crystal & symmetry & functional & birefringence at long wavelengths \\
\hline
TmMgO$_{3}$ & P-1, No. 2 & ML-r2SCAN+U shifted to the HSE06 gap & 0.140 \\
Ge14H18MgN4O14 & P-1 & ML-r2SCAN+rVV10 shifted to the HSE06 gap & 0.045 \\
La$_{2}$S$_{2}$Se & Ibam, No. 72 & ML-r2SCAN+rVV10 shifted to the HSE06 gap & 0.062 \\
Li$_{4}$YZnP$_{3}$ & P1, No. 1 & ML-r2SCAN+rVV10 shifted to the HSE06 gap & 0.100 \\
Ba$_{4}$Y$_{2}$Ga$_{2}$Te$_{5}$Se$_{5}$ & P-6m2, No. 187 & ML-r2SCAN shifted to the HSE06 gap & 0.080 \\
Mg$_{3}$Ru$_{9}$O$_{20}$ & P1, No. 1 & ML-r2SCAN+U shifted to the HSE06 gap & 0.36 \\
C$_{12}$H$_{8}$CoN$_{10}$ & P2$_{1}$/c, No. 14 & ML-r2SCAN+rVV10 shifted to the HSE06 gap & 0.32 \\
Na$_{2}$RuO$_{3}$ & C2/m, No. 12 & ML-r2SCAN+U shifted to the HSE06 gap & 0.51 \\
Tl$_{2}$NClF$_{12}$ & P1, No. 1 & ML-r2SCAN shifted to the HSE06 gap & 0.173 \\
Cs3BaZnNi4F16 & C2/c & ML-r2SCAN+U shifted to the HSE06 gap & 0.237 \\
Er$_{2}$PH$_{3}$ & C2/m, No. 12 & ML-r2SCAN shifted to the HSE06 gap+SOC & 0.148 \\
Sr$_{2}$CrF$_{8}$ & P-1, No. 2 & ML-r2SCAN+U shifted to the HSE06 gap & 0.094 \\
K$_{2}$LaBiTe$_{4}$ & P2$_{1}$, No. 4 & ML-r2SCAN+rVV10 shifted to the HSE06 gap & 0.30 \\
RbTlCdTeAsBr$_{7}$ & P2$_{1}$/c, No. 14 & ML-r2SCAN+rVV10 shifted to the HSE06 gap & 0.062 \\
MnPbO$_{3}$ & C2/m, No. 12 & ML-r2SCAN+U shifted to the HSE06 gap & 0.28 \\
BaCaNb$_{2}$O$_{7}$ & Immm, No. 71 & ML-r2SCAN shifted to the HSE06 gap & 0.044 \\